Approximate values from a learned model for real and hypothetical materials.

Calculations on NaAlH3BSb2O10 (space group C2/c, monoclinic) with ML-r2SCAN meta-GGA yield a mean sound speed of 4.1 km/s.
Calculations on In2Cu2Te5W3S12 (space group P21/m, monoclinic) with ML-r2SCAN+rVV10 yield a mean sound speed of 1.9 km/s.